Rough figures, taken from calculations and perturbed at random.

We consider Mg migration by the interstitial mechanism in ZnSe (F-43m, zinc-blende, charge +2), for which the approximate hybrid DFT (HSE06) 3D migration barrier is about 1.1 eV.
Going by approximate DFT (r2SCAN), the E_seg,min for platinum in cobalt at 900 K should be -0.77 eV.
The approximate hybrid DFT (HSE06) prediction for the pair binding energy (neutral pair from neutral constituents, positive means attraction) of a P–C defect pair (P_Si–C_i) in diamond cubic Si is 1.43 eV.
Using approximate DFT (r2SCAN), we find that the E_seg,min for boron in silver at 900 K is about -0.61 eV.
For a ScAs contact to CdTe(001) (remark: this method failed a lab check: a barrier's change between two contacts on one III–V crystal; this method failed a lab check: a barrier's change between two nitrides or other such compounds on Si or Ge), the n-type Schottky barrier at the approximate r2SCAN with HSE06 band edges level of theory is 0.92 eV.
We consider Si0.5Ge0.5 on Ge(001) with a substitutional Tl impurity (Ge or Si site) at the interface (1.55×10¹⁴ per cm²) (remark: the alloy is an ordered stand-in), for which the approximate DFT (r2SCAN) substitutional impurity energy in the third atomic plane of germanium, referenced to the principal interface site is about -0.05 eV.
